Estimates for ideal, clean interfaces

| formula | theory | remark | work of separation [J/m2] |
|---|---|---|---|
| P (010)/SnO2 (100) interface | surrogate r2SCAN+rVV10 | - | 0.34 |
| RuSi (100)/LuN (100) interface | surrogate r2SCAN+rVV10 | - | 2.58 |
| Fm-3m TiC(100) on P4/mbm Hf3Ge2(110) | surrogate r2SCAN+rVV10 | - | 3.03 |
| Pm-3m ScPd3(110) on Pnma Cr3C2(001) | surrogate r2SCAN+rVV10 | - | 3.61 |
| Fd-3m NdMg2(111) on R-3c LaAlO3(10-14) | surrogate r2SCAN+rVV10 | this method failed a lab check: work of separation | 1.72 |
| PdTe2 (0001)/ZrTe3 (001) interface | surrogate r2SCAN+rVV10 | - | 0.36 |
| PdF4 (110)/WSe2 (0001) interface | surrogate r2SCAN+rVV10 | - | 0.54 |
| C2/m NbSb2(10-1) on Pm-3n W(110) | surrogate r2SCAN+rVV10 | - | 2.71 |
| LaGaO3 (120) (orthorhombic perovskite type) covered by TiAl (101) | surrogate r2SCAN+rVV10 | this method failed a lab check: a work of adhesion's change between two substrates | 2.1 |
| P-31m Li2ZrF6(10-10) on P2/c ZnWO4(010) | surrogate r2SCAN+rVV10 | - | 0.84 |
| Cs2GeF6 (110)/BeS (110) interface | surrogate r2SCAN+rVV10 | - | 0.33 |
| A15 W (111)/Rb2PtS2 (011) interface | surrogate r2SCAN+rVV10 | this method failed a lab check: work of separation | 1.53 |
| LuIr2 (111)/Ta2Te3 (20-1) interface | surrogate r2SCAN+rVV10 | - | 1.56 |
| LaPd3 (100)/ZnSb (010) interface | surrogate r2SCAN+rVV10 | this method failed a lab check: work of separation | 2.17 |
| NaCl (100)/PbI2 (0001) [4H polytype] interface | surrogate r2SCAN+rVV10 | - | 0.16 |
| BaMoO3 (110)/AgGaS2 (103) interface | surrogate r2SCAN+rVV10 | this method failed a lab check: work of separation | 1.31 |
| YbIn (111)/hexagonal MoTe2 (0001) interface | surrogate r2SCAN+rVV10 | this method failed a lab check: work of separation | 0.77 |
| B-ended HfB2 (0001) (aluminium diboride type) covered by Ca (001) | surrogate r2SCAN+rVV10 | this method has passed no lab check, and failed one on pairs that react | 3.6 |
| Ni5Ge3 (110)/CoPt (001) interface | surrogate r2SCAN+rVV10 | - | 3.8 |
| Na (110)/Rb2S3 (010) interface | surrogate r2SCAN+rVV10 | this method failed a lab check: work of separation | 1.1 |
| Zr2Ni (110)/LaZn5 (0001) interface | surrogate r2SCAN+rVV10 | - | 3.63 |
| Zr5Te6 (11-20)/AlAs (110) interface | surrogate r2SCAN+rVV10 | this method failed a lab check: work of separation | 0.96 |
| YRh2 (111)/ScCl3 (0001) interface | surrogate r2SCAN+rVV10 | this method failed a lab check: work of separation | 0.87 |
| NbO (100)/Rb2HgO2 (001) interface | surrogate r2SCAN+rVV10 | this method failed a lab check: work of separation | 1.63 |
| Re(0001) on V-ended V2AlC(0001) (211 MAX structure) | surrogate r2SCAN+rVV10 | this method has passed no lab check, and failed one on pairs that react | 5.76 |
| Ce(001) on NaF(001) (rock salt structure) | surrogate r2SCAN+rVV10 | this method failed a lab check: a work of adhesion's change between two substrates | 0.51 |
| FePt (001)/Lu (0001) interface | surrogate r2SCAN+rVV10 | - | 4.36 |
| Sn-ended Ti2SnC (0001) (211 MAX type) covered by Fe (110) | surrogate r2SCAN+rVV10 | this method has passed no lab check, and failed one on pairs that react | 3.39 |
| Ti3SiC2 (0001)/Ti3O (10-11) interface | surrogate r2SCAN+rVV10 | - | 4.45 |
| PtSi (111) (MnP type) covered by Ca (111) | surrogate r2SCAN+rVV10 | this method has passed no lab check, and failed one on pairs that react | 2.65 |
| I4/mcm Ni2B(211) on P-6m2 WC(10-11) | surrogate r2SCAN+rVV10 | - | 4.79 |
| Cu2SiSe3 (010)/CaMoO4 (101) interface | surrogate r2SCAN+rVV10 | - | 0.37 |